Surrogate-model predictions

Within ML-estimated HSE06, migration of the S interstitial in bulk 2H-WSe₂ (charge state 0) is found to have a migration barrier of 1.08 eV.

The Nb–vacancy pair moving on the C sublattice in diamond-cubic C (charge state 0) was studied in estimated r²SCAN, where its migration barrier equals 8.97 eV.

Within estimated r²SCAN, migration of the Cr interstitial in wurtzite GaN (charge state +1) is found to have a migration barrier of 1.31 eV.

The Ta–vacancy pair moving on the Si sublattice in 4H-SiC (charge state -1) was studied in ML-predicted HSE06, where its migration barrier equals 4.5 eV.

Within estimated r²SCAN, migration of the Sb interstitial in zircon-type HfSiO₄ (charge state 0) is found to have a migration barrier of 0.39 eV.

Within ML-HSE06, migration of the Co interstitial in zinc-blende ZnTe (charge state 0) is found to have a migration barrier of 0.25 eV.

S migration by the interstitial mechanism in AlAs (space group F-43m) (zinc-blende, charge 0) was studied in ML-predicted r²SCAN, where its migration barrier equals 1.11 eV.

Migration of the Mo interstitial in wurtzite AlN (charge state +3) was studied in ML-predicted r²SCAN, where its migration barrier equals 2.19 eV.

Within estimated r²SCAN, Ca migration by the interstitial mechanism in GaP (space group F-43m) (zinc-blende, charge +2) is found to have a migration barrier of 1.46 eV.

Within estimated r²SCAN, migration of the Fe interstitial in wurtzite ZnO (charge state +3) is found to have a migration barrier of 0.92 eV.

Migration of the Mo interstitial in rutile SnO₂ (charge state +2) was studied in ML-HSE06, where its migration barrier equals 1.36 eV.

Within ML-estimated HSE06, migration of the Y interstitial in zinc-blende CdTe (charge state +3) is found to have a migration barrier of 1.09 eV.

Nb migration by the vacancy mechanism in Al2O3 (space group R-3c) (corundum, on Al's site, paired with a vacancy of Al, charge -2) was studied in surrogate r²SCAN, where its migration barrier equals 2.67 eV.

Within estimated r²SCAN, the Na–vacancy pair moving on the Be sublattice in wurtzite BeO (charge state -3) is found to have a migration barrier of 2.27 eV.

Within ML-predicted r²SCAN, H migration by the vacancy mechanism in TaC (space group Fm-3m) (rock-salt, on C's site, paired with a vacancy of C) is found to have a migration barrier of 2.18 eV.

Within ML-r²SCAN, migration of the La interstitial in hexagonal BN (charge state +3) is found to have a migration barrier of 0.79 eV.